Dion–Jacobson layered perovskite Nb3Pb2RbO10, (113) facet, from the bulk band edges
functional: ML-r²SCAN
electron affinity: 4.04 eV

HgGa2S4 (space group Fd-3m), (110) surface, from the bulk band edges
functional: ML-HSE
electron affinity: 5.04 eV

LuPO4 (space group I41/a), (001) surface, from the bulk band edges
functional: ML-r²SCAN
electron affinity: 1.33 eV

NbAgRb2S4 (space group #70), (011) facet, from the bulk band edges
functional: ML-r2SCAN+rVV10
electron affinity: 2.25 eV

monocalcium aluminate (CaAl2O4) (space group #91), (001) facet, from the bulk band edges
functional: ML-r2SCAN+U
electron affinity: 0.52 eV

ordered ZnSe0.5S0.5 (space group #122), (102) facet, from the bulk band edges
functional: ML-HSE
electron affinity: 3.63 eV

Ba3In2P4 (space group Pnnm), (110) surface, from the bulk band edges
functional: ML-r²SCAN
electron affinity: 2.43 eV

VZnO3 (space group #148), (0001) facet, from the bulk band edges
functional: ML-r²SCAN
electron affinity: 4.00 eV

KCP (space group #59), (010) facet, from the bulk band edges
functional: ML-HSE
electron affinity: 1.24 eV

Rb2Cu2SO6 (space group C2/m), (110) surface, from the bulk band edges
functional: ML-r²SCAN
electron affinity: 2.62 eV

AgSrAs (space group #194), (10-11) facet, from the bulk band edges
functional: ML-HSE
electron affinity: 2.30 eV

BeHgSe2 (space group #33), (100) facet, from the bulk band edges
functional: ML-HSE
electron affinity: 4.15 eV

ordered MgTe0.5S0.5 (space group #156), (11-20) facet, from the bulk band edges
functional: ML-HSE
electron affinity: 3.31 eV

Tl2Ge2Te3S3 (space group #6), (001) facet, from the bulk band edges
functional: ML-HSE
electron affinity: 3.86 eV

ZnSbF5 (space group #57), (100) facet, from the bulk band edges
functional: ML-r²SCAN
electron affinity: 3.06 eV

IrZnLa2O6 (space group #148), (10-14) facet, from the bulk band edges
functional: ML-HSE
electron affinity: 4.03 eV

STO (SrTiO3) (space group #20), (101) facet, from the bulk band edges
functional: ML-HSE
electron affinity: 3.21 eV

SnLi2TeSe2 (space group #36), (100) facet, from the bulk band edges
functional: ML-HSE
electron affinity: 3.77 eV

MoO5Te (space group #2), (100) facet, from the bulk band edges
functional: ML-r2SCAN+U
electron affinity: 4.81 eV

calcium titanium oxide (CaTiO3) (space group #221), (210) facet, from the bulk band edges
functional: ML-HSE
electron affinity: 3.16 eV

AlInZnO4 (space group #63), (001) facet, from the bulk band edges
functional: ML-r²SCAN
electron affinity: 3.76 eV

Ba3BCO3F7 (space group #63), (221) facet, from the bulk band edges
functional: ML-r²SCAN
electron affinity: 0.56 eV

NaAsS2 (space group #14), (001) facet, from the bulk band edges
functional: ML-r²SCAN
electron affinity: 3.51 eV

Ba4PdO6 (space group C2/c), (001) surface, from the bulk band edges
functional: ML-HSE
electron affinity: 1.20 eV

titania (TiO2) (space group #60), (010) facet, from the bulk band edges
functional: ML-r²SCAN
electron affinity: 4.66 eV

PuFr2O2Cl4 (space group #12), (001) facet, from the bulk band edges
functional: ML-HSE
electron affinity: 4.39 eV

NbBi3S7 (space group #63), (001) facet, from the bulk band edges
functional: ML-HSE
electron affinity: 4.75 eV

germania (GeO2) (space group #122), (001) facet, from the bulk band edges
functional: ML-HSE
electron affinity: 5.06 eV

Sn2PoSe6 (space group #12), (001) facet, from the bulk band edges
functional: ML-HSE
electron affinity: 5.07 eV

CdBeMg2Se4 (space group #121), (001) facet, from the bulk band edges
functional: ML-r2SCAN+rVV10
electron affinity: 4.08 eV

barium selenate (BaSeO4) (space group #189), (11-21) facet, from the bulk band edges
functional: ML-HSE
electron affinity: 2.68 eV